# ML estimates for possibly hypothetical materials

ML-r2SCAN+rVV10 with HSE06 band edges gives the magnesium tungstate (−111)/AgMg(110) interface an n-type Schottky barrier of 0.47 eV.
ML-r2SCAN+rVV10 with HSE06 band edges gives the bixbyite-type indium oxide (110)/rhodium(111) interface an n-type Schottky barrier of 0.09 eV.
ML-r2SCAN+rVV10 with HSE06 band edges gives the corundum-type indium oxide (11−20)/barium(110) interface an n-type Schottky barrier of -0.74 eV.
ML-r2SCAN+rVV10 with HSE06 band edges predicts that the zinc blende-type silicon carbide (110)/gallium(010) interface has an n-type Schottky barrier of 0.59 eV.
ML-r2SCAN+rVV10 with HSE06 band edges predicts that the barium fluoride (111)/CuAu(101) interface has an n-type Schottky barrier of 3.85 eV.
ML-r2SCAN+rVV10 with HSE06 band edges predicts that Fe(110) on CaWO4(001) (scheelite structure) has an n-type Schottky barrier of 1.30 eV.
ML-r2SCAN+rVV10 with HSE06 band edges gives the yttrium fluoride (111)/silver(111) interface an n-type Schottky barrier of 4.26 eV.
ML-r2SCAN+rVV10 with HSE06 band edges predicts that Rh(001) on LaGaO3(010) (orthorhombic perovskite structure) has an n-type Schottky barrier of 3.01 eV.